Task: estimate the ML-r2SCAN+rVV10 with HSE06 band edges result for Cmcm Pd3Te2(010) on Pnma Sb2S3(100) (remark: this method failed a lab check).
Answer: p-SBH 1.13 eV

Q: What does ML-r2SCAN+rVV10 with HSE06 band edges give for P-6m2 MoP(10-10) on P-3m1 CaO2H2(0001), fit 2 (remark: this method failed a lab check)?
A: The p-SBH is 1.24 eV.

Q: What does ML-r2SCAN+rVV10 with HSE06 band edges give for Nb3Al2C(100) [P4_132] on Nb2O5(111) [C2/c] (remark: this method failed a lab check)?
A: The p-SBH is 3.75 eV.

Q: What does ML-r2SCAN+rVV10 with HSE06 band edges give for Zr3O(10-11) [R-3c] on TiO2(112) [I4_1/amd] (remark: this method failed a lab check)?
A: The p-SBH is 3.42 eV.

Task: estimate the ML-r2SCAN+rVV10 with HSE06 band edges result for FePd(100) [P4/mmm] on AlN(11-20) [P6_3mc] (remark: this method failed a lab check).
Answer: p-SBH 2.82 eV

Q: What does ML-r2SCAN+rVV10 with HSE06 band edges give for Fm-3m Cu(100) on R-3m GeSb2Te4(0001) (remark: this method failed a lab check)?
A: The p-SBH is 0.31 eV.

Q: What does ML-r2SCAN+rVV10 with HSE06 band edges give for P63/mmc AuSn(0001) on Fm-3m AgCl(100) (remark: this method failed a lab check)?
A: The p-SBH is 1.33 eV.

Q: What does ML-r2SCAN+rVV10 with HSE06 band edges give for ScSi(111) [Cmcm] on ZrCoBi(110) [F-43m] (remark: this method failed a lab check)?
A: The p-SBH is 0.81 eV.

Task: estimate the ML-r2SCAN+rVV10 with HSE06 band edges result for RuO2(100) [P4_2/mnm] on MnPS3(001) [C2/m] (remark: this method failed a lab check).
Answer: p-SBH 1.14 eV

Q: What does ML-r2SCAN+rVV10 with HSE06 band edges give for Fm-3m Al(111) on I-42d ZnSiAs2(100) (remark: this method failed a lab check)?
A: The p-SBH is 0.58 eV.

Q: What does ML-r2SCAN+rVV10 with HSE06 band edges give for Ni3Sn4(100) [C2/m] on GaP(110) [F-43m] (remark: this method failed a lab check)?
A: The p-SBH is 0.81 eV.

Q: What does ML-r2SCAN+rVV10 with HSE06 band edges give for TiSi(001) [Pnma] on ZnSe(100) [F-43m] (remark: this method failed a lab check)?
A: The p-SBH is 1.24 eV.

Q: What does ML-r2SCAN+rVV10 with HSE06 band edges give for Im-3m Ta(100) on R3m MoS2(0001) (remark: this method failed a lab check)?
A: The p-SBH is 0.73 eV.

Task: estimate the ML-r2SCAN+rVV10 with HSE06 band edges result for Pd(110) [Fm-3m] on MgTi2O5(110) [Cmcm] (remark: this method failed a lab check).
Answer: p-SBH 3.31 eV

Task: estimate the ML-r2SCAN+rVV10 with HSE06 band edges result for Ga(111) [Cmce] on Si3Ge(110) [P-4m2] [diamond structure (100)] (remark: this method failed a lab check).
Answer: p-SBH 0.34 eV

Q: What does ML-r2SCAN+rVV10 with HSE06 band edges give for WN(10-10) [P-6m2] on BaWO4(001) [I4_1/a] (remark: this method failed a lab check)?
A: The p-SBH is 4.07 eV.